Within ML-r2SCAN, Rb3Sb2AsO9 (space group P-1, triclinic) is found to have a C33 of 80 GPa.